# Learned estimates of DFT results (not calculations)

triclinic Li$_{5}$IO$_{6}$ (space group No. 2) by ML-r2SCAN meta-GGA => cohesive energy E$_{c}$ 3.8 eV atom⁻¹
trigonal Ni$_{5}$RhIn$_{3}$Sn$_{3}$ (space group No. 164) by ML-r2SCAN meta-GGA => cohesive energy E$_{c}$ 4.0 eV atom⁻¹
tetragonal Rb$_{8}$Li$_{8}$CaMn$_{7}$Se$_{16}$ (space group No. 119) by ML-r²SCAN+rVV10 => cohesive energy E$_{c}$ 3.6 eV atom⁻¹
La3Ti2Mn3 (space group R3m) by ML-r2SCAN meta-GGA => cohesive energy E$_{c}$ 3.8 eV atom⁻¹
orthorhombic Al$_{2}$Ga$_{5}$Ir$_{2}$Rh$_{5}$ (space group No. 44) by ML-r2SCAN meta-GGA => cohesive energy E$_{c}$ 5.3 eV atom⁻¹
La8ZnNb2N (space group P-1) by ML-r2SCAN meta-GGA => cohesive energy E$_{c}$ 4.5 eV atom⁻¹
cubic Rb$_{2}$LiAlH$_{6}$ (space group No. 225) by ML-r²SCAN+rVV10 => cohesive energy E$_{c}$ 2.5 eV atom⁻¹
monoclinic Sr$_{2}$Ag$_{5}$AlO$_{6}$ (space group No. 12) by ML-r2SCAN meta-GGA => cohesive energy E$_{c}$ 4.3 eV atom⁻¹